Crystal, Functional, Remark, Dielectric constant κ (static)
melt-quenched amorphous Si-Ge-O (cation ratio Si:Ge = 69:31), ML-DFT-r2SCAN, a learned potential made the glass, 4.28
amorphous Mo68La20Fe12 oxynitride with 50% N, ML-DFT-r2SCAN, a learned potential made the glass, 22.5
amorphous Te63Ti37 oxide, ML-DFT-r2SCAN, a learned potential made the glass, 24.2
"melt-quenched amorphous SiBaMgON (26 at.% Si, 15.5 at.% Ba, 4.1 at.% Mg, 19.6 at.% O and 34.8 at.% N)", ML-DFT-r2SCAN, a learned potential made the glass, 12.1